## SrMgCuSn2 [I-4m2]
ML-DFT (r2SCAN) results
longitudinal wave velocity: 4.08 km/s